Calculated results with some random noise added

Formula; System; Functional; Remark; Eb (isolated defects minus complex) for (Si(Hf)–Y(Hf))^2- from Si(Hf)^1- + Y(Hf)^1- [eV]
baddeleyite-type hafnium dioxide; complex formed by a Si-on-Hf substitution and an Y-on-Hf substitution (Si(Hf)–Y(Hf)); approximate DFT-HSE06; some electrons of Si_Hf–Y_Hf(-2) may be the host's own; 0.21